According to ML-r2SCAN and HSE06, tetragonal KNaEuSbO5 (P4/nmm, no. 129) has a birefringence Δn of 0.040.

At the ML-r2SCAN+U and HSE06 level, tetragonal SrCo2Ti2O8 (I41cd, no. 110) shows an elastic stiffness C13 of 102 GPa.

At the ML-r2SCAN+U level, Zn5Ni24CrO30 (C2/m) shows a log-log slope of magnetic moment versus volume of 0.21.

At the ML-r2SCAN level, monoclinic Nb2Ni2SnGe (Pm, no. 6) shows a spin-orbit-corrected cohesive energy E_coh of 5.19 eV atom⁻¹.

At the ML-r2SCAN level, tetragonal NiAlGe (I41md, no. 109) shows a vibrational free energy F_vib at T = 298 K of -2 meV/atom.

At the ML-r2SCAN level, trigonal Ti3Fe2CoNi4Ir12 (P3m1, no. 156) shows a DOS at the Fermi level of 0.66 per eV per atom.

According to ML-r2SCAN, orthorhombic Ag2UO4 (Pbam, no. 55) (at a temperature of 300 K) has an upper cut-off frequency enclosing 90% of the integrated spectral thermal conductivity κ(ω) of 438 cm-1.

According to ML-r2SCAN, Tb2AlSe (Cmcm) has a plasmonic quality factor −ε1/ε2 at 633 nm of 0.11.

According to ML-r2SCAN+SOC, triclinic C4I10Mn (P-1, no. 2) has a r2SCAN band gap with spin-orbit coupling of 1.71 eV.

At the ML-r2SCAN+rVV10 level, R32 Ni3Se2(10-11) on Cmcm Ti3AlN(001) shows a CPD of 0.67 eV.

At the ML-r2SCAN+U level, LaCrIrO6 (P-31c) shows an average phonon frequency ⟨ω⟩ of 355 cm-1.

According to ML-r2SCAN+rVV10, Ba2Pd4Bi3As (P-4m2) has an interband contribution to ε2 at 1.25 eV of 20.6.

According to ML-r2SCAN, tetragonal YPd8 (I4/mmm, no. 139) has a real part of the dielectric function at 633 nm of -6.8.

At the ML-r2SCAN level, tetragonal HfRh2Zn2 (I4/mmm, no. 139) shows an rms band velocity at the Fermi level of 5.40 ×10⁵ m/s.

At the ML-r2SCAN level, rhombohedral K6TeO6 (R-3, no. 148) shows an energy of the next conduction band above the lowest one of 2.75 eV.

At the ML-r2SCAN+U and HSE06 level, cubic WF2 (Pm-3m, no. 221) shows a birefringence Δn of 0.005.